# Neural-network predictions for materials that may not exist

When intermetallic CuNbIr₂ (P4/mmm, no. 123) is calculated with ML-DFT-r2SCAN, the K0 is 271 GPa.
We ran ML-DFT-r2SCAN on intermetallic In₆Ag₃Rh₁₀Au₅ (Pmn2₁, no. 31) and found that its K0 is 162 GPa.
When beryllium aluminum sulfide (BeAl₄S₇) (P3̄m1, no. 164) is calculated with ML-DFT-r2SCAN, the K0 is 39 GPa.
We ran ML-r²SCAN+U on Ti₁₀Cd₂Se₃O₁₅ (Fddd, no. 70) and found that its K0 is 112 GPa.
We ran ML-r²SCAN+U on Ba₂Ca₂NdFe₅O₁₃ (Ima2, no. 46) and found that its K0 is 131 GPa.
We ran ML-r²SCAN+U on yttrium magnesium nickel oxide (Y₂MgNiO₆) (P2₁/c, no. 14) and found that its K0 is 178 GPa.
When lead copper oxide (PbCuO₂) (P3̄m1, no. 164) is calculated with ML-r²SCAN+U, the K0 is 42 GPa.
We ran ML-r²SCAN+rVV10 on francium rubidium plutonium oxide (Fr₅Rb₅Pu₂O₁₂) (P4/mbm, no. 127) and found that its K0 is 40 GPa.
When TlCu(SeO₄)(OH) (Amm2, no. 38) is calculated with ML-r²SCAN+U, the K0 is 40 GPa.
When intermetallic Sc₄Al₂In₅ (Fd3̄m, no. 227) is calculated with ML-DFT-r2SCAN, the K0 is 73 GPa.
We ran ML-r²SCAN+rVV10 on Sc₈CAs₇HS₃₁ (P1, no. 1) and found that its K0 is 23 GPa.
When Au₃B₇O₁₃Cl (F4̄3c, no. 219) is calculated with ML-DFT-r2SCAN, the K0 is 155 GPa.
We ran ML-DFT-r2SCAN on intermetallic NiCuZnAl (Pm, no. 6) and found that its K0 is 151 GPa.
When Mn₅O₃C₄ (C2/m, no. 12) is calculated with ML-DFT-PBEsol, the K0 is 180 GPa.
When scandium thallium carbide (Sc₂TlC) (P6₃/mmc, no. 194) is calculated with ML-DFT-PBEsol, the K0 is 91 GPa.
We ran ML-DFT-r2SCAN on yttrium silver sulfide (Y₆Ag₂S) (P2₁/c, no. 14) and found that its K0 is 57 GPa.
When BaMg2B30C6N24 (P-3) is calculated with ML-DFT-r2SCAN, the K0 is 114 GPa.
We ran ML-DFT-PBEsol on Ca18Sc2Ga6Sb5 (P4/nmm) and found that its K0 is 39 GPa.
We ran ML-r²SCAN+rVV10 on GaYGe₂Se₂ (R3m, no. 160) and found that its K0 is 46 GPa.
We ran ML-DFT-r2SCAN on zinc manganese nitride (Zn₃MnN₄) (Pmn2₁, no. 31) and found that its K0 is 168 GPa.
When 1T-IrTe₂ is calculated with ML-DFT-r2SCAN, the K0 is 52 GPa.
We ran ML-DFT-r2SCAN on Ta₄Sn₂FN (P3̄m1, no. 164) and found that its K0 is 147 GPa.
We ran ML-DFT-r2SCAN on C₆H₈O₆U (C2, no. 5) and found that its K0 is 17 GPa.
When Y3Be12ZnC5N5 (P21) is calculated with ML-r²SCAN+rVV10, the K0 is 185 GPa.